Machine-learning estimates, not calculations

ML-HSE06 predicts that W at a site normally held by Hf directly beside substitutional Zr on the Hf site in ferroelectric orthorhombic HfO2 has a fixed-charge binding energy (q = +1) of 0.03 eV. ML-estimated HSE06 predicts that a nearest-neighbor pair of tellurium substituting for arsenic and substitutional beryllium on the gallium sublattice in zinc-blende GaAs has a neutral binding energy of 1.83 eV. ML-predicted HSE06 gives B on In's site next to Ga on In's site in zinc-blende InP a binding energy of the pair in charge state 0 of -0.08 eV. ML-HSE06 gives Al on Si's site next to Cu on Si's site in quartz (SiO2) [P3221] a binding energy (positive if they attract) (Al_Si(0) + Cu_Si(0) → Al_Si–Cu_Si(0)) of 1.1 eV. surrogate HSE06 gives I at a site normally held by Si with one Ga atom in place of a host Si atom as its nearest neighbour in 4H-SiC [P63mc] a pair binding energy at total charge -2 of -0.2 eV. ML-estimated HSE06 predicts that a complex of nickel in place of one indium atom and zinc on the indium site in CuAu-I ordered InGaAs2 [P-4m2] (an ordered alloy) has an energy released by the reaction Ni_In(0) + Zn_In(-1) → Ni_In–Zn_In(-1) of -0.01 eV. surrogate HSE06 gives a Cr atom at an interstitial site next to interstitial Si in Si-I a pair binding energy at total charge +1 of 1.56 eV. ML-estimated HSE06 predicts that a nearest-neighbor pair of a Cl atom at an interstitial site and a Zn atom occupying a Ga site in wurtzite GaN [P63mc] has a binding energy (attraction positive) for Zn_Ga(-1) + Cl_i(0) → Zn_Ga–Cl_i(-1) of 0.55 eV. surrogate HSE06 predicts that As on O's site next to Hf on Y's site in cubic Y2O3 [Ia-3] has a binding energy (positive if they attract) (As_O(-1) + Hf_Y(-1) → As_O–Hf_Y(-2)) of 0.61 eV. estimated HSE06 predicts that a V_O vacancy beside Cd substituting for Mg in MgO [Fm-3m] has a binding energy associated with Cd_Mg(-1) + v_O(0) → Cd_Mg–v_O(-1) of 1.33 eV. ML-HSE06 predicts that the F_i-Na_i complex in α-Al2O3 has an association energy for F_i(-1) + Na_i(+1) → F_i–Na_i(0) of 0.86 eV. estimated HSE06 predicts that the F_O-Cr_i complex in wurtzite ZnO has a binding energy (attraction positive) for F_O(+1) + Cr_i(+1) → F_O–Cr_i(+2) of -0.53 eV. ML-predicted HSE06 predicts that a nearest-neighbor pair of a Zr vacancy and a Sn_Zr substitution in monoclinic ZrO2 [P21/c] has a complex binding energy with E_F at the host's own trapped hole's level of 0.03 eV. ML-estimated HSE06 gives an extra Co atom between lattice sites and O occupying one Ge site on neighbouring sites in Ge-I a binding energy of the +1 complex of 0.92 eV. surrogate HSE06 predicts that O on the N sublattice next to a single Al atom replacing B in h-BN [P63/mmc] has an association energy for Al_B(-1) + O_N(0) → Al_B–O_N(-1) of 3.68 eV. estimated HSE06 predicts that a W_Mo substitution beside a silicon atom occupying a sulfur site in 2H-MoS2 [P63/mmc] has a binding energy of the complex formed via Si_S(-2) + W_Mo(0) → Si_S–W_Mo(-2) of -0.1 eV. estimated HSE06 gives Sb substituting for Hf paired with W in place of one Hf atom in HfZrO4 [Pc] (an ordered alloy) a binding energy (positive if they attract) (Sb_Hf(+1) + W_Hf(0) → Sb_Hf–W_Hf(+1)) of 0.11 eV. estimated HSE06 gives a complex of B replacing a W atom and an extra, interstitial K atom in 2H-WSe2 a stabilization energy of the pair in B_W(-3) + K_i(+1) → B_W–K_i(-2) of 1.41 eV. ML-HSE06 predicts that a complex of one Cl atom in place of a host S atom and a vacancy on the W sublattice at nearest-neighbour separation in 2H-WS2 [P63/mmc] has a binding energy associated with Cl_S(0) + v_W(-2) → Cl_S–v_W(-2) of 2.45 eV. surrogate HSE06 gives the nearest-neighbour pair of N substituting for C and the K_i defect in C [Fd-3m] a binding energy (positive if they attract) (between neutral defects) of 3.38 eV. estimated HSE06 gives substitutional In on the Zn sublattice paired with a missing Se atom in zinc-blende ZnSe a stabilization energy of the pair in In_Zn(+1) + v_Se(-2) → In_Zn–v_Se(-1) of 1.55 eV. surrogate HSE06 gives N substituting for O with Mo on the Be sublattice as its nearest neighbour in wurtzite BeO a complex binding energy, Mo_Be(-2) + N_O(-1) → Mo_Be–N_O(-3) of -0.64 eV. ML-HSE06 predicts that Ti on Ga's site next to interstitial C in beta-Ga2O3 has a binding energy when E_F lies at mid-gap of -0.7 eV. ML-HSE06 predicts that the Te_P-C_i complex in zinc-blende GaP has an energy released by the reaction Te_P(+1) + C_i(-1) → Te_P–C_i(0) of 0.62 eV. ML-predicted HSE06 predicts that an interstitial C atom next to the H interstitial in 2H-AlN has a E_B (neutral) of 3.06 eV. estimated HSE06 predicts that a complex of As substituting for O and B substituting for Si in orthorhombic Si2N2O has a pair binding energy (As_O(+1) + B_Si(0) → As_O–B_Si(+1)) of 2.91 eV. estimated HSE06 gives the S-on-O substitution paired with Zr at a site normally held by La at nearest-neighbour distance in hexagonal La2O3 [P-3m1] an equilibrium binding energy at mid-gap of 0.66 eV. ML-HSE06 gives a vacant Zn site with Ga occupying one Zn site as its nearest neighbour in zinc-blende ZnTe a binding energy in the neutral charge state of 2.43 eV. estimated HSE06 predicts that the Nb_In-Zr_In complex in cubic In2O3 has a pair binding energy (Nb_In(+2) + Zr_In(+1) → Nb_In–Zr_In(+3)) of -0.56 eV. estimated HSE06 gives the Li_Si-P_N complex in beta-Si3N4 a complex binding energy with E_F at the conduction band's bottom of -0.37 eV. ML-predicted HSE06 gives palladium on the germanium site beside a Bi_Ge substitution in SiGe, ordered as zinc blende (the real alloy is random) a defect-pair binding energy for Bi_Ge(+1) + Pd_Ge(0) → Bi_Ge–Pd_Ge(+1) of 0.13 eV. ML-predicted HSE06 gives the Fe_Sn substitutional defect directly beside Zr on the Sn sublattice in rutile SnO2 a binding energy of the complex formed via Fe_Sn(0) + Zr_Sn(0) → Fe_Sn–Zr_Sn(0) of 0.17 eV.